According to ML-DFT (r2SCAN), Ca2PRhSnZr (space group F-43m, No. 216) (remark: without LO-TO splitting) has a highest phonon wavenumber at q = 0 (without LO–TO splitting) of 304 cm-1.